{"compound": "Ir6Ga11Mg16Sr6", "space_group": "Pm", "method": "ML-DFT-r2SCAN", "plasma frequency [eV]": 2.62}
{"compound": "Ga14NbTe14", "space_group": "P-1", "system": "(1-10) surface", "method": "ML-r2SCAN+rVV10", "surface energy [J/m²]": 0.38}
{"compound": "RhMn5V2", "space_group": "I4/mmm", "method": "ML-DFT-r2SCAN", "energy of formation [eV per atom]": -0.21}
{"compound": "Cr", "space_group": "Im-3m", "system": "dilute Al solute", "method": "ML-DFT-r2SCAN", "heat of solution from its element [eV]": -0.40}